Surrogate-model predictions for materials that may not exist

Formula & Space group & Functional & Phonon free energy F$_{ph}$(200 K) [meV/atom] \\
\hline
CdTl$_4$I$_6$ & P4/mnc & ML-r2SCAN+rVV10 & -46.0 \\
RbMg(CO3)F & P-62m & ML-r²SCAN & 69.9 \\
Ag$_2$Ba$_2$AsP & P$\bar{6}$m2 & ML-r2SCAN+rVV10 & -12.9 \\
SnNi$_2$MgGe$_2$ & Pnma & ML-r²SCAN & 9.0 \\
CdBaH$_4$ & Pnma & ML-r²SCAN & 99.7 \\
Al$_5$NaSe$_8$ & P$\bar{4}$2m & ML-r2SCAN+rVV10 & 14.3 \\
Rh$_2$AcO$_6$ & P$\bar{3}$1m & ML-r²SCAN & 51.5 \\
AuVSe2 & P63/mmc & ML-r²SCAN & 4.2 \\
Nb$_2$O$_5$ & Pbam & ML-r²SCAN & 60.3 \\
CuInO$_5$As & I$\bar{4}$3m & ML-r²SCAN & 56.9 \\
Y$_2$BaSi$_2$O$_7$H$_2$ & P$\bar{1}$ & ML-r²SCAN & 87.2 \\
BeP$_2$ & P4$_1$2$_1$2 & ML-r²SCAN & 66.4 \\
ordered Cd$_{0.5}$Hg$_{0.5}$S & P3m1 & ML-r²SCAN & -7.7 \\
DyBi3Fe4O12 & Fd-3m & ML-r2SCAN+U & 40.3 \\
Mn$_3$CoO$_7$ & R$\bar{3}$ & ML-r2SCAN+U & 74.4 \\
Ga$_2$Be$_2$Se$_5$ & P$\bar{3}$m1 & ML-r2SCAN+rVV10 & 19.2 \\
HgBaO$_2$ & P2$_1$/c & ML-r²SCAN & 10.9 \\
Y$_2$Li$_3$CsS$_5$ & Cmcm & ML-r²SCAN & 22.8 \\
In$_4$Te$_3$ & Pnnm & ML-r2SCAN+rVV10 & -28.2 \\
HfPtAl & Pnma & ML-r²SCAN & 5.7 \\
LaTeO$_3$F & P2$_1$/c & ML-r²SCAN & 37.2 \\
Al$_9$Ir$_2$Sr & P6/mmm & ML-r²SCAN & 25.4 \\
Zr$_3$Ta$_3$C & Fd$\bar{3}$m & ML-r²SCAN & 11.8 \\
FeAlMgSiP$_4$ & P$\bar{1}$ & ML-r²SCAN & 42.5 \\